compound, functional, shortest distance across [Å]
monoclinic TaAs2(20-1) on tetragonal Sr4P2O(001), ML-r2SCAN+rVV10, 2.5
P42/mnm MoO2(100) on P21/m TaSe3(10-2), ML-r2SCAN+rVV10, 2.5
hexagonal MoC(10-11) on tetragonal PbTiO3(100), ML-r2SCAN+rVV10, 2.0
cubic BaF2(111) on TiO2(110) (P42/mnm), ML-r2SCAN+rVV10, 1.9
cubic AgSbF6(100) on orthorhombic FeAs2(101), ML-r2SCAN+rVV10, 2.1
orthorhombic PtF4(110) on SiC(110) (F-43m), ML-r2SCAN+rVV10, 1.6
Im-3m Mo(110) on I4/mcm Co2B(110), ML-r2SCAN+rVV10, 2.3
"rhombohedral RbHoS2(10-14) on cubic Si(111), coincidence cell 4", ML-r2SCAN+rVV10, 2.2
cubic ScSb(100) on tetragonal CaCrO4(110), ML-r2SCAN+rVV10, 2.0
cubic Al(111) on cubic PbTe(100), ML-r2SCAN+rVV10, 2.9
P63/mmc MnTe(0001) on Fm-3m PbTe(100), ML-r2SCAN+rVV10, 3.3
P42/mnm IrO2(100) on P42/mnm ZrO2(100), ML-r2SCAN+rVV10, 2.0
tetragonal NbBO4(100) on tetragonal AlGaAs2(100) [zincblende (110)], ML-r2SCAN+rVV10, 1.8
"tetragonal TiAlN2(001) [rock salt (100)] on orthorhombic Bi2SiO5(100), coincidence cell 3", ML-r2SCAN+rVV10, 1.8
"cubic Ca2Ta2O7(110) on cubic TaRuSb(110), coincidence cell 2", ML-r2SCAN+rVV10, 1.9
cubic Gd2Sn2O7(110) on cubic BeTe(110), ML-r2SCAN+rVV10, 1.5
tetragonal Ti5Si4(001) on orthorhombic BeO2H2(001), ML-r2SCAN+rVV10, 2.0
P63/mmc Ru(10-10) on F-43m GaAs(111)B, ML-r2SCAN+rVV10, 2.4
monoclinic Co2Al9(101) on cubic ZrW2(111), ML-r2SCAN+rVV10, 2.5
cubic KF(100) on cubic La2O3(110), ML-r2SCAN+rVV10, 2.5
tetragonal TiAl3(101) on cubic Ag(111), ML-r2SCAN+rVV10, 2.6
trigonal La2O2S(01-11) on cubic CaS(100), ML-r2SCAN+rVV10, 2.3
cubic KI(100) on rhombohedral AlF3(0001), ML-r2SCAN+rVV10, 2.5
P-4m2 InGaAs2(112) [zincblende (110)] on Pm-3m TiTc(100), ML-r2SCAN+rVV10, 2.4